Calculated results with some random noise added

Compound, Symmetry, System, Method, Remark, Result
α-Al2O3, -, C_O-C_O complex, approximate HSE06, C_O–C_O(+8) may not be converged; C_O–C_O(+6) may not be converged; the host may rearrange around C_O–C_O(+8); a level of C_O–C_O may be missing, +8/+6 transition level relative to the CBM (downward) 7.76 eV
"Hf0.5Zr0.5O2 in hafnia's polar orthorhombic form, with Hf and Zr in alternate (001) planes", -, La at a Zr site paired with a Sr atom occupying a Hf site, approximate HSE06, the host may rearrange around La_Zr–Sr_Hf(+2); the host may rearrange around La_Zr–Sr_Hf(+1), distance of the +2/+1 level below the conduction band 4.98 eV
2H-WS2, -, single O atom replacing S and Cl on the S sublattice on neighbouring sites, approximate HSE06, -, energy of the +1/0 transition below the conduction band bottom 0.3 eV
α-quartz SiO2, P3221, complex of C on the O site and a N atom occupying an O site, approximate HSE06, C_O–N_O(-1) has rearranged away from the named sites; C_O–N_O(-1) may not be converged, CBM-referenced depth of ε(0/-1) 2.88 eV
zinc-blende InP, F-43m, complex of substitutional Se on the P sublattice and the In vacancy, approximate HSE06, Se_P–v_In can rearrange into a lower defect, 0/-1 transition level relative to the CBM (downward) 0.55 eV
2H-WSe2, -, complex of phosphorus replacing a selenium atom and a missing selenium atom, approximate HSE06, -, charge transition level (0/-1) below the conduction band minimum 1.27 eV